Machine-learning estimates, not calculations

When I-42d CuAlTe2(103) on Fm-3m KCl(110) is calculated with ML-estimated r²SCAN+rVV10, the work of separation is 0.3 J/m².
When Fm-3m HgPo(110)/P4_2/mnm GeO2(110) is calculated with ML-estimated r²SCAN+rVV10 (remark: this method failed a lab check: work of separation), the work of separation is 0.7 J/m².
We ran ML-estimated r²SCAN+rVV10 on P63/mmc Ti(0001) on Pm-3m Fe4N(111) and found that its work of separation is 5.2 J/m².
When P-6m2 MoP(10-11)/Fm-3m LaP(100) is calculated with ML-estimated r²SCAN+rVV10 (remark: this method failed a lab check: work of separation), the work of separation is 2.5 J/m².
When P63/mmc ZrNi3(10-10) on I4/mmm SrGa4(101) is calculated with ML-estimated r²SCAN+rVV10, the work of separation is 3.1 J/m².
We ran ML-estimated r²SCAN+rVV10 on P-6m2 ZrTe(10-11)/I4/mcm W5Si3(101) and found that its work of separation is 3 J/m².
When Fm-3m TiN(100)/Im-3m Ra(110) is calculated with ML-estimated r²SCAN+rVV10, the work of separation is 0.8 J/m².
We ran ML-estimated r²SCAN+rVV10 on Fm-3m HfN(100) on Pmn21 Cu2HgSiSe4(010) (remark: this method failed a lab check: work of separation) and found that its work of separation is 1.3 J/m².
We ran ML-estimated r²SCAN+rVV10 on Fm-3m CaS(100)/R-3c Al2O3(0001) and found that its work of separation is 1.4 J/m².
When I4/mmm SrGa4(101)/Pnma Ru2Si(100) is calculated with ML-estimated r²SCAN+rVV10, the work of separation is 3.7 J/m².
When Pm-3m ErMg(111)/Pm-3m NdHg(111) is calculated with ML-estimated r²SCAN+rVV10, the work of separation is 2.5 J/m².
When P4/mmm BaNb4O6(001) on Pmmm KAuO2(010) is calculated with ML-estimated r²SCAN+rVV10 (remark: this method failed a lab check: work of separation), the work of separation is 0.6 J/m².
We ran ML-estimated r²SCAN+rVV10 on Fd-3m HfMo2(110)/P6/mmm YB2(10-11) and found that its work of separation is 3.6 J/m².
When Fd-3m Bi2Ru2O7(111) on P-62m CaAgAs(0001) is calculated with ML-estimated r²SCAN+rVV10 (remark: this method failed a lab check: work of separation), the work of separation is 1.6 J/m².
When Pm-3m MgAg(100)/P4_2/mnm MnF2(100) is calculated with ML-estimated r²SCAN+rVV10 (remark: this method failed a lab check: work of separation), the work of separation is 1.5 J/m².
We ran ML-estimated r²SCAN+rVV10 on Pm-3m YAg(111)/Fm-3m Co2FeGa(111) and found that its work of separation is 3.5 J/m².
We ran ML-estimated r²SCAN+rVV10 on Fm-3m Pb(100)/C2/m Hf2Te(001) and found that its work of separation is 0.9 J/m².
When P42/mnm MoO2(100) on I41/amd Sn(110) is calculated with ML-estimated r²SCAN+rVV10, the work of separation is 0.6 J/m².
When P4/mmm PdHg(110) on F-43m BAs(110) is calculated with ML-estimated r²SCAN+rVV10 (remark: this method failed a lab check: work of separation), the work of separation is 1.5 J/m².
We ran ML-estimated r²SCAN+rVV10 on P6/mmm HfB2(0001)/P2_13 CoSi(111) and found that its work of separation is 5.5 J/m².
We ran ML-estimated r²SCAN+rVV10 on Pnma YF3(010)/Fm-3m LiI(100) and found that its work of separation is 0.4 J/m².
When Pm-3m SrHg(100) on Pm-3m ThTe(110) is calculated with ML-estimated r²SCAN+rVV10, the work of separation is 1.3 J/m².
We ran ML-estimated r²SCAN+rVV10 on Pm-3n Nb3Au(110)/P4/nmm BiOF(001) (remark: this method failed a lab check: work of separation) and found that its work of separation is 2 J/m².
We ran ML-estimated r²SCAN+rVV10 on P6_3/mcm Zr5Al3C(10-10)/P6_3/mmc Ta2AlC(0001) and found that its work of separation is 4.4 J/m².
We ran ML-estimated r²SCAN+rVV10 on F-43m BeTe(110)/Pnma NdScO3(001) and found that its work of separation is 1.7 J/m².
When P6_3/mmc Ti2GaN(0001)/P6/mmm YCo5(0001) is calculated with ML-estimated r²SCAN+rVV10, the work of separation is 5.2 J/m².
When Pm-3m FeRh(110)/Pnma Pt2Ge3(100) is calculated with ML-estimated r²SCAN+rVV10, the work of separation is 2.9 J/m².
We ran ML-estimated r²SCAN+rVV10 on Re(0001) on Sc-ended ScB2(11−21) (aluminium diboride structure) (remark: this method has passed no lab check, and failed one on pairs that react) and found that its work of separation is 3 J/m².
We ran ML-estimated r²SCAN+rVV10 on I-4 Ni3P(100)/Im-3m Cr(100) and found that its work of separation is 3.8 J/m².
We ran ML-estimated r²SCAN+rVV10 on P6_3/mmc Ho(10-11)/Pm-3m RuAl(110) and found that its work of separation is 3.5 J/m².
We ran ML-estimated r²SCAN+rVV10 on the Mo(110)/LaOBr(001) (matlockite type) interface (remark: this method failed a lab check: a work of adhesion's change between two substrates) and found that its work of separation is 0.6 J/m².
When Pm-3m YZn(111)/P6_3/mmc AlTi4N3(0001) is calculated with ML-estimated r²SCAN+rVV10, the work of separation is 3.4 J/m².